ML-r²SCAN+rVV10 predicts that (NH4)2Zn2P6O18·8H2O in P-1, No. 2 has an effective mass (holes) of 15.3 m₀.
ML-r²SCAN+U gives ZnSc2CrO6 in C2/c, No. 15 an effective mass (holes) of 6.2 m₀.
ML-r²SCAN+U gives Mn21SiSn2O48 in R32 an effective mass (holes) of 13.6 m₀.
ML-r²SCAN+rVV10 gives C11H12N2O4S in P-1 an effective mass (holes) of 8.8 m₀.
ML-r²SCAN predicts that Hf(SO4)(TeO3) in P21/c, No. 14 has an effective mass (holes) of 5.8 m₀.
ML-r²SCAN predicts that Ba4CrCuAs2O12 in Cc, No. 9 has an effective mass (holes) of 13.7 m₀.
ML-r²SCAN+U+rVV10 predicts that RbTlMgCl4 in P21/m, No. 11 has an effective mass (holes) of 2.05 m₀.
ML-r²SCAN+U predicts that InTiF4 in P21/c, No. 14 has an effective mass (holes) of 9.4 m₀.